Predictions of a model fitted to DFT for known or invented materials

Compound & Symmetry & System & Theory & Remark & Result \\
\hline
SrGe$_2$O$_4$ & No. 2 & - & ML-DFT-r2SCAN & - & shear modulus 33.5 GPa \\
sodium lithium cerium oxide Na$_2$Li$_2$CeO$_4$ & No. 63 & - & ML-DFT-HSE06 & - & electronic permittivity 3.24 \\
SrSb$_2$Te & No. 160 & - & ML-r2SCAN+rVV10 & - & shear modulus 17.2 GPa \\
Si0.96875Ge0.03125/Si0.8125Ge0.1875 on Ge(001) & - & - & ML-HSE06 with spin–orbit coupling & this method failed a lab check & electron barrier from the first layer into the second 0.13 eV \\
holmium rhodium silicide Ho$_2$RhSi$_3$ & No. 194 & - & ML-DFT-r2SCAN & - & formation energy -1.01 eV/atom \\
Ba$_2$MgAu$_3$ intermetallic & No. 59 & (110) face & ML-DFT-PBEsol & - & surface energy 0.58 J/m2 \\
amorphous Si0.7Sc0.3O1.85 on GaN & - & - & ML-r2SCAN with hybrid band edges & a learned potential made the glass; this method failed a lab check & electron barrier 3.51 eV \\
junction between GaSb$_{0.25}$As$_{0.75}$ and In$_{0.0625}$Al$_{0.4375}$Ga$_{0.5}$As, strained to GaAs (110) & - & - & ML-HSE06 with spin–orbit coupling & this method failed a lab check & hole barrier from the first layer into the second 0.62 eV \\
AcBi$_2$O$_4$F & No. 123 & - & ML-DFT-HSE06 & - & electronic permittivity 4.67 \\
V$_3$Ir/AlGaN$_2$(000$\bar{1}$) interface & - & - & ML-r2SCAN with HSE06 band edges & this method failed a lab check & electron barrier 1.91 eV \\
calcium manganese nitride Ca$_3$MnN$_4$ & No. 156 & - & ML-DFT-r2SCAN & - & plasma frequency 0.83 eV \\
Ca$_3$PH$_{12}$Br$_9$N$_2$ & No. 4 & - & ML-r2SCAN+rVV10 & without LO-TO splitting & highest zone-center phonon frequency 3775 cm-1 \\
amorphous Si0.8Pr0.2O1.9 on monolayer MoSe2 & - & - & ML-r2SCAN with hybrid band edges & a learned potential made the glass; this method failed a lab check; 4f levels left out & electron barrier 2.40 eV \\
Hf$_2$Ti$_6$C$_3$N$_4$ & No. 212 & - & ML-DFT-r2SCAN & - & shear modulus 173 GPa \\
lead sulfide PbS & No. 225 & $\mathrm{Tl_{Pb}}$ defect & ML-r2SCAN+rVV10 with HSE06 band edges & further charges may be stable & transition level above valence band (0/-1) 0.00 eV \\
FeGeSe & No. 14 & - & ML-DFT-r2SCAN & - & mean electron effective mass 1.54 m_e \\
Ba$_2$Ca$_3$Si$_2$N$_6$ & No. 2 & - & ML-DFT-HSE06 & - & formation energy -1.08 eV/atom \\
Gd/GaN(0001) interface & - & - & ML-r2SCAN with HSE06 band edges & this method failed a lab check; 4f levels left out & electron barrier 0.87 eV \\
amorphous Si$_{0.62}$Li$_{0.22}$Al$_{0.13}$Ca$_{0.03}$O$_{1.18}$N$_{0.26}$ & - & - & ML-DFT-r2SCAN & a learned potential made the glass & static dielectric constant 6.31 \\
film of tetragonal Ni$_3$P(110) on tetragonal MgF$_2$(100) & - & - & ML-r2SCAN+rVV10 with HSE06 band edges & this method failed a lab check & electron barrier 2.93 eV \\
junction between Al$_{0.3125}$Ga$_{0.6875}$As$_{0.5625}$P$_{0.4375}$ and Al$_{0.5625}$Ga$_{0.4375}$As$_{0.6875}$P$_{0.3125}$, strained to In$_{0.25}$Al$_{0.75}$P (001) & - & - & ML-HSE06 with spin–orbit coupling & this method failed a lab check & hole barrier from the first layer into the second 0.06 eV \\
aluminum gallium nitride AlGa$_3$N$_4$ & No. 215 & - & ML-DFT-r2SCAN & - & bulk modulus 200 GPa \\
Ag$_2$VO$_2$(AsO$_4$) & No. 2 & $\mathrm{Sr_{Ag}}$ defect & ML-DFT-HSE06 & further charges may be stable & transition level above valence band (+1/0) 2.09 eV \\
In$_6$As$_2$TeSe$_3$S$_4$ & No. 8 & (010) face & ML-DFT-r2SCAN & - & surface energy 0.49 J/m2 \\